To the reader: each result here is what a machine-learned model estimates the named functional would give, not a calculation or measurement. Some random noise has been added.

Density functional theory with ML-estimated HSE06 hybrid DFT puts the E_bind for neutral pair from neutral constituents (positive if bound) for a substitutional Sc impurity at the N site paired with a substitutional Re impurity at the Si site (Sc_{N}–Re_{Si}) in sinoite (disilicon dinitride oxide) at 3.89 eV.
The ML-estimated r2SCAN meta-GGA number for the relaxed work of separation of nickel (001) bonded to N-terminated ε-TaN-type tantalum nitride (11-21) with zirconium impurities at 1.9e14 cm⁻² in between (remark: not checked against measurements) is 3.6 J/m².
ML-estimated r2SCAN+rVV10 puts the interfacial work of separation for an overlayer of tantalum (110) on bixbyite-type indium oxide (110) with an amount of sulfur equivalent to 2/3 ML at the buried interface (remark: this method failed a lab check: a work of adhesion's change between two substrates) at 1.2 J/m².
In ML-estimated r2SCAN meta-GGA, the interfacial dopant segregation energy associated with interstitial zirconium where amorphous gallium oxide meets germanium (001) (remark: an idealized interface; a learned potential made the glass) is about -6.6 eV.
In ML-estimated r2SCAN meta-GGA, the work of separation (relaxed separated slabs minus the joined interface, per unit area, with the impurity on its preferred side) associated with B-terminated niobium diboride (0001) coated with beryllium (0001), with 0.46 ML of nitrogen at the boundary (remark: not checked against measurements) is 0.1 J/m².
Our ML-estimated r2SCAN meta-GGA estimate of the relaxed adhesion energy (work per area to split the interface, minimized over which surface keeps the impurity) for a film of palladium (111) on tetragonal zirconia-type hafnium oxide (101) with 4.5 oxygen atoms per square nanometre at the interface (remark: not checked against measurements) is about 0.9 J/m².
ML-estimated r2SCAN+rVV10 puts the relaxed film-substrate work of separation for an interface holding 7.9 oxygen atoms per square nanometre between indium (101) and ceria (111) (remark: this method failed a lab check: a work of adhesion's change between two substrates) at 1.2 J/m².
The ML-estimated HSE06 hybrid DFT result for the E$_{bind}$ (energy cost of separating the pair) for neutral defects of a vacancy of Ti next to interstitial N in tetragonal SrTiO3 (I4/mcm) is 3.3 eV.
For the interfacial work of separation (both surfaces relaxed, impurity retained by the one that binds it more strongly) of the copper (001)/cobalt monosilicide (110) junction incorporating magnesium impurities at 1.3e15 cm⁻² (remark: this method has passed no lab check, and failed one on pairs that react), ML-estimated r2SCAN+rVV10 yields 2.94 J/m².
The ML-estimated HSE06 hybrid DFT data give the E_b (positive if bound) for neutral pair from neutral constituents for a pair made of zirconium in an interstitial position and tantalum in an interstitial position in zincblende SiGe (an ordered alloy) as about 1.5 eV.
For the Cd(Zn)-Hᵢ associate in wurtzite ZnO (P6₃mc), we find the ML-estimated HSE06 hybrid DFT pair binding energy (neutral defects, isolated defects minus complex) to be about 1.1 eV.
What does ML-estimated HSE06 hybrid DFT give for the binding energy (positive if they attract) (between neutral defects) of Ti in an interstitial position next to Mn on a lattice site in diamond-cubic germanium? 2.2 eV.
We consider the vacancy-centred As2V cluster in diamond-cubic Ge (Fd-3m) with one lithium atom in an interstitial position attached (remark: all defects neutral), for which the ML-estimated HSE06 hybrid DFT stepwise interstitial binding energy is 1.9 eV.
With the ML-estimated HSE06 hybrid DFT functional, the E_bind (neutral defects, energy cost of separating the pair) for Sr on Ge's site next to interstitial Ta in diamond-cubic Ge (Fd-3m) works out to about 2.5 eV.
We consider O-site P neighboring a Sc interstitial defect in A-lanthanum oxide, for which the ML-estimated HSE06 hybrid DFT E_bind for neutral pair from neutral constituents (positive means attraction) is 3.9 eV.
The ML-estimated HSE06 hybrid DFT result for the binding energy for neutral pair from neutral constituents (> 0 is attractive) of Si on O's site next to interstitial Ta in tetragonal SrTiO3 (I4/mcm) is about 2.56 eV.
The ML-estimated r2SCAN+rVV10 value of the impurity-modified work of separation for a film of antimony (0001) on B-terminated zirconium diboride (0001) with 6.7 manganese atoms per square nanometre at the interface (remark: this method has passed no lab check, and failed one on pairs that react) is about 2.4 J/m².
Density functional theory with ML-estimated r2SCAN+rVV10 puts the relaxed separation work (lower of the values for leaving the impurity on the film or on the substrate) for gold (111) on O-terminated PdCoO2 (0001) with silicon at an areal density of 6.3 nm^-2 between them (remark: this method has passed no lab check, and failed one on pairs that react) at 2.6 J/m².
